Estimated by a model fitted to DFT

| Crystal | Method | Remark | Work of separation [J/m^2] |
|---|---|---|---|
| P6_3/mmc Zr (10-11) deposited on Pm-3m ScAl3 (110) | estimated r²SCAN+rVV10 | - | 3.4 |
| I4/mmm Hf3Te2(001) on C2/m As2Te3(201) | estimated r²SCAN+rVV10 | this method failed a lab check: work of separation | 0.3 |
| P6/mmm NbAu2 (11-20) deposited on Cmcm YGe (001) | estimated r²SCAN+rVV10 | - | 2.6 |
| Amm2 BaTiO3 (100) deposited on F-43m InSb (100) | estimated r²SCAN+rVV10 | - | 0.7 |
| Fm-3m ThGe (100) deposited on Fm-3m PbF2 (110) | estimated r²SCAN+rVV10 | this method failed a lab check: work of separation | 1 |
| Cr(110) on ZnAl2O4(001) (spinel structure) | estimated r²SCAN+rVV10 | this method failed a lab check: a work of adhesion's change between two substrates | 1.6 |
| P-3m1 MgBr2 (0001) deposited on Pnma Ca3SiO (110) | estimated r²SCAN+rVV10 | - | 0.3 |
| P-42m AgIn5Se8(001) on Pnma LaAsTe(001) | estimated r²SCAN+rVV10 | - | 0.6 |
| Cmc21 SrBi2Ta2O9(100) on Ibam Na3AgO2(001) | estimated r²SCAN+rVV10 | - | 0.7 |
| C2/m CuAl (10-1) deposited on Pnnm FeP2 (010) | estimated r²SCAN+rVV10 | this method failed a lab check: work of separation | 2.3 |
| Fm-3m Pt(111) on Pm-3m NiAl(111) | estimated r²SCAN+rVV10 | - | 4.3 |
| I41/amd MoB(001) on P21/m TiS3(001) | estimated r²SCAN+rVV10 | this method failed a lab check: work of separation | 1.2 |